Estimates, from a fitted model

# ML-estimated band gap [eV]; ML-estimated formation enthalpy [eV/atom]; ML-estimated low-frequency dielectric constant; ML-estimated melting temperature T_m [kelvin]; ML-estimated Debye temperature [kelvins]
CaMn0.96Te0.04O3 1.5, -2.56, 37.1, 1957, 620
NaGeAsS4 2.5, -0.60, 11.7, 737, 220
Mg0.8Mn0.2SiN2 4.4, -1.33, 9.6, 2004, 780
Ba0.99Sr0.01Cu3O4 1.1, -1.32, 10.2, 1438, 310
SnP2S5.52O0.48 2.4, -0.44, 14.9, 765, 220
RbSm(WO4)2 4.2, -2.70, 12.6, 1576, 310
CuSbSCl2 1.7, -0.65, 25.0, 657, 230
La0.9F0.1Br2.9 5.2, -2.37, 10.0, 1015, 180